Machine-learning estimates (not simulated directly).

Within ML-r2SCAN, Sr3CuNi3Sn2As6 (#2) is found to have an unscreened plasma energy (minimum over polarisation directions) of 1.92 eV.
LaPd2Ni (P4/mmm) was studied in ML-r2SCAN, where its unscreened plasma energy (minimum over polarisation directions) equals 3.88 eV.